Estimates from a network trained on simulations for known or invented materials

| Crystal | Method | Volumetric mass density [g cm⁻³] |
|---|---|---|
| As4Ge8Sb5Te83 glass | an ML model of a learned potential | 5.69 |